Formula; Symmetry; System; Functional; IP [eV]
GeO2; P3221; (01-11) surface; ML-PBEsol; 8.14